Neural-network predictions for possibly hypothetical materials

At the ML-r²SCAN+rVV10 level, monolayer MoS2 on PdTe2 shows a unrelaxed work of separation of 0.28 J/m².
At the ML-r²SCAN+U+rVV10 level, Sb3As2PO15 (space group I212121) shows a formation energy of -1.58 eV/atom.
According to ML-DFT (r2SCAN), a (001)-oriented yttrium niobate surface (space group I41/a, No. 88) (from the bulk band edges) has an ionization potential of 7.73 eV.
At the ML-r²SCAN+rVV10 with HSE06 band edges level, P21/m HfSe3(001) on F-43m GaAs(110) shows a valence offset (film less substrate) of -0.59 eV.